Machine-learning estimates, not calculations

| Crystal | Method | Remark | Interfacial work of separation [J/m2] |
|---|---|---|---|
| P63/mmc NbSe2(0001) on P63/mmc Ti2InN(0001) | estimated r2SCAN+rVV10 | - | 2.91 |
| Pbcn W2C(101) on I41/amd ScVO4(100) | estimated r2SCAN+rVV10 | this method failed a lab check: work of separation | 2.38 |
| PdCu<sub>3</sub>(100)/MgSe(100) | estimated r2SCAN+rVV10 | this method failed a lab check: work of separation | 1.25 |
| Fm-3m LuS(100) on P63/mmc GaSe(0001) | estimated r2SCAN+rVV10 | this method failed a lab check: work of separation | 0.5 |
| Bi(0001)/Fe(110) | estimated r2SCAN+rVV10 | - | 1.72 |
| Y<sub>5</sub>Ge<sub>3</sub>(10-10)/TiRe(110) | estimated r2SCAN+rVV10 | - | 3.73 |
| Fm-3m KBr(110) on C2/m Ga2O3(100) | estimated r2SCAN+rVV10 | - | 0.36 |
| Fd-3m ZnCr2O4(100) on Fm-3m LiF(100) | estimated r2SCAN+rVV10 | - | 0.53 |
| Au(100)/PtGeSe(100) | estimated r2SCAN+rVV10 | this method failed a lab check: work of separation | 1.71 |
| Hf<sub>5</sub>Al<sub>3</sub>N(10-10)/perovskite CaSnO<sub>3</sub>(001) | estimated r2SCAN+rVV10 | this method failed a lab check: work of separation | 3.46 |
| Mo<sub>5</sub>Ge<sub>3</sub>(100)/V(100) | estimated r2SCAN+rVV10 | - | 3.7 |
| NiSb(10-10)/PrCd(100) | estimated r2SCAN+rVV10 | - | 2.51 |
| TaO<sub>2</sub>(110)/Ni<sub>3</sub>Sn<sub>4</sub>(001) | estimated r2SCAN+rVV10 | - | 1.19 |
| CuPd(110)/C-terminated antiperovskite-type Ti<sub>3</sub>AlC(111) | estimated r2SCAN+rVV10 | this method has passed no lab check, and failed one on pairs that react | 3.82 |
| HfSi(001)/Ta(100) | estimated r2SCAN+rVV10 | - | 4 |
| Ni<sub>3</sub>P(100)/Co<sub>2</sub>FeAl(100) | estimated r2SCAN+rVV10 | - | 3.92 |
| AlF<sub>3</sub>(0001)/Rb<sub>2</sub>S(111) | estimated r2SCAN+rVV10 | - | 0.38 |
| Sr(111)/orthorhombic perovskite-type YAlO<sub>3</sub>(100) | estimated r2SCAN+rVV10 | this method failed a lab check: a work of adhesion's change between two substrates | 1.06 |
| WB<sub>2</sub>(0001)/Cu(110) | estimated r2SCAN+rVV10 | - | 4.14 |
| Fm-3m AgCl(100) on R-3m RbLuO2(0001) | estimated r2SCAN+rVV10 | - | 0.45 |
| Pd<sub>3</sub>S(001)/rhombohedral Al<sub>2</sub>O<sub>3</sub>(01-12) | estimated r2SCAN+rVV10 | this method failed a lab check: work of separation | 1.23 |
| LaBO<sub>3</sub>(101)/Ba<sub>3</sub>W<sub>2</sub>O<sub>9</sub>(01-12) | estimated r2SCAN+rVV10 | - | 0.77 |
| YRh<sub>2</sub>(100)/NdRhO<sub>3</sub>(100) | estimated r2SCAN+rVV10 | this method failed a lab check: work of separation | 3.63 |
| WC(10-10)/KSnAs(10-10) | estimated r2SCAN+rVV10 | this method failed a lab check: work of separation | 1.47 |